Rough figures, taken from calculations and perturbed at random

At the approximate DFT-HSE06 level, Zrᵢ migration in HfO₂ (Pca2₁, no. 29) (polar orthorhombic, charge state +2, unpaired electrons: 2) (remark: The search reached its limit of time before it had tried every likely hop, so a lower path is likelier than usual; r2SCAN's barrier changed by +0.51 eV from the smaller supercell to the larger, so it may not be converged in the cell's size; If the spin changes on the way, to 0 unpaired electrons, the barrier in r2SCAN could be as low as 2.00 eV; If the spin changes on the way, to 0 unpaired electrons, the barrier in HSE06 could be as low as 2.05 eV) shows an Em in the (0 1 0) plane of 2.51 eV.